Rough figures, taken from calculations and perturbed at random

crystal; case; method; result
BN; S in interstitial configuration with charge 0, hexagonal; approximate HSE06; rate-limiting migration barrier (within the (0 0 1) plane) 0.2 eV
polar orthorhombic HfO2; complex of an Al_Hf substitution and substitutional Y on the Hf sublattice; approximate HSE06; binding energy of the neutral pair 0.65 eV